Estimated by a model fitted to DFT

Calculations on Al on Sc's site next to Nb on Sc's site in cubic Sc2O3 (Ia-3) with surrogate hybrid DFT (HSE06) (remark: shallow levels aren't counted) yield a charge-state transition level (0/1-) referenced to the VBM of 5.38 eV.
With ML-estimated hybrid DFT (HSE06), we obtain for a nearest-neighbor Ag_Hf–Ag_Hf pair in monoclinic HfO2 (remark: shallow levels aren't counted) a charge-state transition level (4-/6-) referenced to the VBM of 2.84 eV.